ML estimates.

ML-r²SCAN predicts that La2O2(CO3) [Cmcm] has a modulus of rigidity of 43.2 GPa. ML-r²SCAN gives the (102) face of NbNiSi2 [P4/nmm] an E_vac − EF of 4.59 eV. ML-r2SCAN and r2SCAN+rVV10 gives Tl2Cd2ZnS4 [Ibam] an ε(0) of 26.3. ML-r²SCAN predicts that Sr in Ag at 500 K has a GB segregation free energy of -0.94 eV. ML-r2SCAN+rVV10 gives bilayer TaNb2Te2 (remark: this method failed a lab check) a separation work of 0.409 J m-2. ML-r2SCAN+rVV10 predicts that Rb3LaS3 [P21/m] has an estimated band gap Eg of 2.67 eV. ML-r2SCANh predicts that LuTaO3 [P1] (remark: without LO-TO splitting) has a highest optical phonon frequency at Γ of 718 cm⁻¹. ML-r²SCAN gives Fe7Pd4Pt7Au7 [P21/m] a formation energy per atom of -0.17 eV/atom. ML-r2SCAN with HSE06 band edges gives substitutional fluorine on the oxygen site in BaSi4O9 [P-6c2] (remark: further charges may be stable) a transition level ε(0/-1) measured from the VBM of 5.06 eV. ML-r2SCAN+rVV10 gives a neutral vacancy on the cesium sublattice in Cs3Ti3P7S25 [Cmcm] (Cs-rich regime) a defect formation enthalpy ΔHf of 4.61 eV. ML-r2SCAN+rVV10 gives melt-quenched amorphous (SiO2)0.38(TiO2)0.33(BaO)0.29 (remark: a learned potential made the glass) an energy of formation from the elements of -3.24 eV/atom. ML-r²SCAN predicts that SrMg2TeO6 [C2/c] has an ε(0) of 8.6. ML-r²SCAN gives HfP2O7 [Pa-3] (remark: without LO-TO splitting) a highest optical phonon frequency at Γ of 1293 cm⁻¹. ML-r2SCAN with HSE06 band edges gives the Nb3Ga–AlP(001) interface (remark: this method failed a lab check) an n-SBH of 0.55 eV. ML-r2SCAN+rVV10 gives Au3VSe4 [P-43m] a modulus of rigidity of 13.3 GPa. ML-r2SCAN+rVV10 gives amorphous La42Ti23Hf23N12 oxide (remark: a learned potential made the glass) a tensile modulus of 98 GPa. ML-r²SCAN predicts that niobium dissolved at low concentration in bcc Cr has a heat of solution ΔH_sol from the pure element of 0.77 eV. ML-r2SCAN+rVV10 gives a dilute Rh solute in C [P63/mmc] a heat of solution ΔH_sol from the pure element of 5.53 eV. ML-r²SCAN gives the (001) face of Sr3Ti2O7 [I4/mmm] (from the bulk band edges) an IP of 4.00 eV. ML-r2SCAN+rVV10 with HSE06 band edges gives substitutional antimony on the tin site in ZnIn2SnAs4 [Pbca] (remark: further charges may be stable) a transition level ε(0/-1) measured from the VBM of 0.86 eV. ML-r²SCAN gives Rb3Ta3O6(BO3)2 [P31m] a hole effective mass mp* of 5.1 m_0. ML-HSE predicts that melt-quenched amorphous Ta0.45Si0.35Y0.2O1.493N0.421 (remark: a learned potential made the glass) has an estimated bandgap with tail states of 3.80 eV. ML-r2SCAN+rVV10 predicts that La(001) on WO3(001) (monoclinic tungsten trioxide structure) (remark: this method failed a lab check) has a work of interfacial separation per unit area of 3.60 J m-2. an ML model of the study of a defect (r2SCAN+rVV10, against HSE06's band edges) predicts that hydrogen in an interstitial position in B2AsP [R3m] (remark: further charges may be stable) has an energy of formation of the defect with the Fermi energy at the gap centre, in the growth limit that favours it of 3.04 eV.